tetragonal AlN [P42/mnm], Mg at the Al position, optimal growth conditions for forming the defect
functional: ML-r2SCAN with HSE06 band edges
remark: further charges may be stable
E_form (EF at midgap): 0.68 eV

Tc in hcp Co at 800 K
functional: ML-r2SCAN
segregation free energy at grain boundaries (ΔF_seg): -0.22 eV

YCoRh2C [P4/mmm], (001) surface
functional: ML-r2SCAN+rVV10
vacuum work function: 3.86 eV

NbB2/ZnO(0001) Schottky junction
functional: ML-r2SCAN
specific interfacial energy: -0.96 J m-2

tetragonal BaMn8Si7Ni20As3 [P4mm]
functional: ML-r2SCAN
formation energy per atom: -0.43 eV/atom

cubic ZrOS [P213], Br at the O position
functional: ML-HSE06
remark: further charges may be stable
transition level ε(+1/0) measured from the VBM: 3.40 eV

monoclinic SrY2Si3O10 [P21/m]
functional: ML-HSE06
remark: without LO-TO splitting
highest-frequency Γ mode without LO–TO splitting: 1099 cm⁻¹

triclinic VCd2GaSi3O12 [P-1]
functional: ML-r2SCAN
hole effective mass mh*: 6.2 mₑ

non-crystalline Ba0.68Zr0.18Pb0.14O1.18
functional: ML-r2SCAN+rVV10
remark: a learned potential made the glass
formation energy: -2.92 eV/atom

GaAs1−xPx (x = 0.3125)–MgS heterointerface, pseudomorphic on ZnS0.625Te0.375(110)
functional: ML-HSE06 with spin–orbit coupling
remark: this method failed a lab check
CBM of MgS relative to GaAs0.6875P0.3125: 0.50 eV

MgS1−xTex (x = 0.375)–AlAs1−xSbx (x = 0.625) heterointerface, pseudomorphic on CdS0.75Te0.25(110)
functional: ML-HSE06 with spin–orbit coupling
remark: this method failed a lab check
VBM of MgS0.625Te0.375 relative to AlAs0.375Sb0.625: -1.38 eV

hexagonal Nb10Al3Ga2Re3W2 (0001) [P-6m2]
functional: ML-r2SCAN
vacuum work function: 4.20 eV